Q: What does ML-r2SCAN give for the Nb3In–AlP (001) interface?
A: The specific interface energy γi is 0.58 J/m2.

Q: What does ML-r2SCAN give for the YNi–β-Ga2O3 (100) interface?
A: The specific interface energy γi is -4.63 J/m2.

Task: estimate the ML-r2SCAN result for the La4Rh3–AlGaAs2 (001) interface.
Answer: specific interface energy γi -1.07 J/m2

Task: estimate the ML-r2SCAN result for the Ho–AlGaAs2 (110) interface.
Answer: specific interface energy γi -2.92 J/m2

Task: estimate the ML-r2SCAN result for the Pt3Pb–AlSb (001) interface.
Answer: specific interface energy γi -1.60 J/m2

Q: What does ML-r2SCAN give for the PtZn–GaN (000-1) interface?
A: The specific interface energy γi is 1.45 J/m2.

Task: estimate the ML-r2SCAN result for HfZn2 on GaSb(110).
Answer: specific interface energy γi 0.67 J/m2

Task: estimate the ML-r2SCAN result for the Ta2AlC–In2AsP (001) interface.
Answer: specific interface energy γi 0.44 J/m2

Q: What does ML-r2SCAN give for Au2Ga on AlGaAs2(110)?
A: The specific interface energy γi is 0.53 J/m2.

Q: What does ML-r2SCAN give for RhSn2 on AlAs(001)?
A: The specific interface energy γi is 0.93 J/m2.

Q: What does ML-r2SCAN give for the ErH2–InAs (110) interface?
A: The specific interface energy γi is -0.03 J/m2.

Q: What does ML-r2SCAN give for the ZrGa–InAlP2 (110) interface?
A: The specific interface energy γi is -0.15 J/m2.

Task: estimate the ML-r2SCAN result for the Pd2Ga–GaN (000-1) interface.
Answer: specific interface energy γi 1.72 J/m2

Task: estimate the ML-r2SCAN result for AuZn on 3C-SiC(110).
Answer: specific interface energy γi 2.02 J/m2

Q: What does ML-r2SCAN give for the LaCu2–Si (110) interface, with Te segregation?
A: The specific interface energy γi is -0.48 J/m2.

Q: What does ML-r2SCAN give for the VGe2–CdSe (10-10) interface?
A: The specific interface energy γi is 1.04 J/m2.

Task: estimate the ML-r2SCAN result for ScZn12 on 4H-SiC(0001).
Answer: specific interface energy γi 1.76 J/m2

Task: estimate the ML-r2SCAN result for the Cr3Ga–Si (001) interface.
Answer: specific interface energy γi 1.35 J/m2

Q: What does ML-r2SCAN give for the Co2Si–Si (110) interface?
A: The specific interface energy γi is 0.73 J/m2.

Task: estimate the ML-r2SCAN result for the TiN–Si (111) interface.
Answer: specific interface energy γi 1.79 J/m2

Task: estimate the ML-r2SCAN result for the NbSi2–AlGaAs2 (001) interface.
Answer: specific interface energy γi 1.53 J/m2

Q: What does ML-r2SCAN give for the Fe3Ge–Ge (111) interface?
A: The specific interface energy γi is 1.95 J/m2.

Q: What does ML-r2SCAN give for the MgAg–AlGaN2 (10-10) interface?
A: The specific interface energy γi is 0.99 J/m2.

Q: What does ML-r2SCAN give for V5Si3 on CdZnTe2(001)?
A: The specific interface energy γi is 1.57 J/m2.

Q: What does ML-r2SCAN give for the MgAg–AlSb (110) interface?
A: The specific interface energy γi is 0.48 J/m2.

Q: What does ML-r2SCAN give for the TiPdGe–Ga2AsSb (110) interface?
A: The specific interface energy γi is 0.73 J/m2.

Task: estimate the ML-r2SCAN result for the Au3Cu–In2AsP (110) interface.
Answer: specific interface energy γi 0.51 J/m2

Q: What does ML-r2SCAN give for the Nb3In–Cd2SeTe (001) interface?
A: The specific interface energy γi is 0.40 J/m2.

Q: What does ML-r2SCAN give for Tb on 4H-SiC(0001)?
A: The specific interface energy γi is 0.70 J/m2.

Q: What does ML-r2SCAN give for the CoGa3–O-terminated diamond (110) interface?
A: The specific interface energy γi is -0.16 J/m2.

Task: estimate the ML-r2SCAN result for Ni2P on GaAs(001).
Answer: specific interface energy γi 1.00 J/m2

Task: estimate the ML-r2SCAN result for the PdCoO2–O-terminated diamond (111) interface.
Answer: specific interface energy γi -3.97 J/m2